These calculated values have been blurred a little, so none is exact

{"formula": "4H-SiC", "sg": "P63mc", "case": "Ga on Si's site next to interstitial C", "xc": "approximate HSE06 hybrid DFT", "remark": "at or just beyond a band edge in HSE06", "transition level above valence band (+3/+1) [eV]": -0.43}
{"formula": "HfSiO4", "sg": "I41/amd", "case": "Si on Hf's site next to Ti on Hf's site", "xc": "approximate HSE06 hybrid DFT", "transition level above valence band (-2/-3) [eV]": 5.32}
{"formula": "ferroelectric orthorhombic hafnium oxide", "case": "Hf-site Sc adjacent to Hf-site Ta", "xc": "approximate HSE06 hybrid DFT", "transition level above valence band (+1/0) [eV]": 0.47}
{"formula": "alpha-quartz SiO2", "sg": "P3221", "case": "Ga on Si's site next to S on O's site", "xc": "approximate HSE06 hybrid DFT", "transition level above valence band (0/-1) [eV]": 2.74}
{"formula": "monoclinic ZrO2", "sg": "P21/c", "case": "La on Zr's site next to interstitial H", "xc": "approximate HSE06 hybrid DFT", "transition level above valence band (0/-2) [eV]": 4.22}
{"formula": "alpha-alumina", "sg": "R-3c, rhombohedral", "case": "O-site C adjacent to Al-site Si", "xc": "approximate HSE06 hybrid DFT", "transition level above valence band (-1/-3) [eV]": 7.55}
{"formula": "cubic carbon", "sg": "Fd-3m, cubic", "case": "monovacancy", "xc": "approximate HSE06 hybrid DFT", "transition level above valence band (-1/-2) [eV]": 4.9}
{"formula": "hexagonal boron nitride", "case": "B-site Be adjacent to a N vacancy defect", "xc": "approximate HSE06 hybrid DFT", "transition level above valence band (0/-1) [eV]": 4.4}
{"formula": "anatase titanium dioxide", "sg": "I41/amd, tetragonal", "case": "Ti-site Mg adjacent to Ti-site Mg", "xc": "approximate HSE06 hybrid DFT", "remark": "the host may rearrange around Mg_Ti–Mg_Ti(-1)", "transition level above valence band (-1/-4) [eV]": 1.55}
{"formula": "wurtzite ZnO", "sg": "P63mc", "case": "Ga on Zn's site next to a vacancy of Zn", "xc": "approximate HSE06 hybrid DFT", "transition level above valence band (0/-1) [eV]": 0.89}
{"formula": "diamond-cubic Ge", "sg": "Fd-3m", "case": "In on Ge's site next to interstitial F", "xc": "approximate HSE06 hybrid DFT", "transition level above valence band (0/-2) [eV]": 0.2}
{"formula": "β-Si3N4", "sg": "P63/m", "case": "Si on N's site", "xc": "approximate HSE06 hybrid DFT", "transition level above valence band (+2/+1) [eV]": -0.34}
{"formula": "wurtzite aluminum nitride", "case": "Al-site Ca adjacent to an Al vacancy defect", "xc": "approximate HSE06 hybrid DFT", "remark": "the host may rearrange around Ca_Al–v_Al(-1); Ca_Al–v_Al can rearrange into a lower defect", "transition level above valence band (-1/-2) [eV]": 2.11}
{"formula": "monoclinic gallium oxide", "case": "Ga-site Be adjacent to Ga-site Ca", "xc": "approximate HSE06 hybrid DFT", "transition level above valence band (-1/-2) [eV]": 1.94}
{"formula": "wurtzite BeO", "sg": "P63mc", "case": "O vacancy", "xc": "approximate HSE06 hybrid DFT", "transition level above valence band (+1/0) [eV]": 4.39}
{"formula": "monoclinic HZO", "sg": "Pc, monoclinic", "case": "Hf-site Sr adjacent to Zr-site Y, chemically ordered alloy", "xc": "approximate HSE06 hybrid DFT", "remark": "the host may rearrange around Sr_Hf–Y_Zr(+1); the host may rearrange around Sr_Hf–Y_Zr(0)", "transition level above valence band (+1/0) [eV]": 1.12}